About these data: all values are estimated by a machine-learned model of the named method and are neither calculated nor measured. Some random noise has been added.

The estimated r²SCAN+rVV10 impurity-modified work of separation for Nb(110) on TiN(110) with 2.3e14 Si atoms per square centimetre between them (remark: this method has passed no lab check, and failed one on pairs that react) is 3.75 J/m².
Q: What is the estimated HSE06 stepwise interstitial binding energy for an interstitial Co atom bound to a vacant site bordered by one As in substitutional positions in diamond-cubic Ge (remark: all defects neutral)? A: 3.5 eV.
Estimated r²SCAN best-site segregation energy for one vanadium atom in an interstitial position at the interface of VSi<sub>2</sub> on Si(110) (remark: an idealized interface): -3.0 eV.
Estimated HSE06 | a single Sb3V defect in diamond-cubic Ge (Fd-3m) | total binding energy (fully separated minus clustered, neutral charge states throughout) | 4.6 eV
The estimated HSE06 prediction for the binding energy of the added interstitial of germanium containing C at an interstitial site attached to a single GaV defect (remark: all defects neutral) is 4.8 eV.
Q: What is the estimated HSE06 binding energy Eb for neutral pair from neutral constituents (energy cost of separating the pair) for Fe on Ge's site next to interstitial Ru in zinc-blende SiGe (F-43m, an ordered alloy)? A: about 1.71 eV.
The short answer is that the estimated r²SCAN best-site segregation energy for substitutional In located at the Ge(111)/TaSi<sub>2</sub> boundary (remark: an idealized interface) is -0.6 eV.
Checked the estimated HSE06 binding energy of the complex (energy released on pairing) for neutral pair from neutral constituents for B on Si's site next to Li on Zr's site in ZrSiO4 (I41/amd) and got 1.2 eV.
For a system consisting of an interstitial Au atom at the V<sub>2</sub>B<sub>3</sub>/Si(100) interface (remark: an idealized interface), the estimated r²SCAN dopant segregation energy (positive if the dopant prefers the semiconductor interior to every interface site) is about -3.0 eV.
For a system consisting of interstitial Cr at the SiGe(100) face beneath a layer of a-Ti<sub>0.6</sub>Zn<sub>0.4</sub>O<sub>1.6</sub> (remark: an idealized interface; a learned potential made the glass), the estimated r²SCAN segregation energy is about -0.9 eV.
